Approximate values from a learned model for materials that may not exist (not simulated directly).

Formula	Case	Theory	Remark	Result
silver(100) contact to single-layer molybdenum diselenide	-	ML-r2SCAN+rVV10 with HSE06 band edges	this method failed a lab check	electron barrier 0.53 eV
M′-SmTaO₄	O monovacancy	ML-r2SCAN with HSE06 band edges	further charges may be stable; 4f levels left out	transition level above valence band (+1/0) 3.82 eV
amorphous Ge34Si32Ga15Se19	-	ML-r2SCAN with HSE06's shift	a learned potential made the glass; this method failed a lab check	estimated Tauc gap 0.87 eV
amorphous 54SnO₂–27In₂O₃–19Al₂O₃ (mol%)	-	ML-r2SCAN+rVV10	a learned potential made the glass	density 6.00 g/cm³